{"formula": "melt-quenched amorphous aluminum-selenium (22 at.% Al and 78 at.% Se)", "xc": "ML-HSE06", "remark": "a learned potential made the glass", "predicted gap without tail states [eV]": 2.12}
{"formula": "amorphous As68Ti32 oxynitride with 22% N", "xc": "ML-r2SCAN", "remark": "a learned potential made the glass", "predicted gap with tail states [eV]": 2.09}
{"formula": "melt-quenched amorphous germanium-silicon-arsenic-selenium (35 at.% Ge, 11 at.% Si, 14 at.% As and 40 at.% Se)", "xc": "ML-HSE06", "remark": "a learned potential made the glass", "predicted gap without tail states [eV]": 1.80}
{"formula": "melt-quenched amorphous Al26.8Si8.8Y2.7O61.8", "xc": "ML-r2SCAN", "remark": "a learned potential made the glass", "predicted gap with tail states [eV]": 4.36}
{"formula": "melt-quenched amorphous silicon-tellurium-selenium (27 at.% Si, 12 at.% Te and 61 at.% Se)", "xc": "ML-HSE06", "remark": "a learned potential made the glass", "predicted gap without tail states [eV]": 2.53}
{"formula": "amorphous Ge38Sb62", "xc": "ML-r2SCAN+D3", "remark": "a learned potential made the glass", "predicted gap without tail states [eV]": 1.06}
{"formula": "melt-quenched amorphous germanium-silicon-tellurium-selenium (44 at.% Ge, 23 at.% Si, 12 at.% Te and 21 at.% Se)", "xc": "ML-r2SCAN+D3", "remark": "a learned potential made the glass", "predicted gap without tail states [eV]": 1.29}
{"formula": "amorphous Si55Al40Ta5 oxynitride with 40% N", "xc": "ML-r2SCAN", "remark": "a learned potential made the glass", "predicted gap with tail states [eV]": 3.10}
{"formula": "melt-quenched amorphous antimony-tellurium (29 at.% Sb and 71 at.% Te)", "xc": "ML-HSE06", "remark": "a learned potential made the glass", "predicted gap without tail states [eV]": 1.10}
{"formula": "melt-quenched amorphous arsenic-antimony-sulfur (5 at.% As, 23 at.% Sb and 72 at.% S)", "xc": "ML-r2SCAN+D3", "remark": "a learned potential made the glass", "predicted gap without tail states [eV]": 1.51}
{"formula": "melt-quenched amorphous arsenic-selenium (69 at.% As and 31 at.% Se)", "xc": "ML-r2SCAN+D3", "remark": "a learned potential made the glass", "predicted gap without tail states [eV]": 1.44}
{"formula": "melt-quenched amorphous Si27.6Al11.3O39.1N22", "xc": "ML-r2SCAN", "remark": "a learned potential made the glass", "predicted gap with tail states [eV]": 3.69}